In place of calculations or measurements, all entries below give a machine-learned model's estimate of what the named method would yield. Some random noise has been added.

System: the Ta-Pt pair (Ta_In–Pt_i) in bixbyite indium sesquioxide; functional: ML-HSE06 hybrid DFT; binding energy (positive if they attract) (between neutral defects): 0.5 eV.
Applied to the Cu(111)/VB(101) junction incorporating B at 0.08 monolayer coverage (remark: not checked against measurements), ML-r2SCAN meta-GGA gives the relaxed film-substrate work of separation as about 3.27 J m⁻².
The segregation energy (final minus initial energy as the dopant leaves the semiconductor interior for the best interface site) that ML-r2SCAN meta-GGA assigns to Sb on the Si sublattice at the interface of HfOs on Si(110) (remark: an idealized interface) is -0.59 eV.
The ML-r2SCAN meta-GGA value of the relaxed separation energy per unit area for In(101) on TiSi(001) with F at a coverage of 0.92 ML trapped beneath the film (remark: not checked against measurements) is about 0.32 J m⁻².
Based on ML-r2SCAN meta-GGA, the interface segregation energy (referenced to the dopant inside the semiconductor, negative if the best interface site attracts it) for the F_i defect at the junction of Ni3Ge and Si(111) (remark: an idealized interface) is estimated at about -1.60 eV.
The ML-HSE06 hybrid DFT value of the E_bind for neutral defects (> 0 is attractive) for C on O's site next to N on O's site in wurtzite BeO (P63mc) is 2.3 eV.
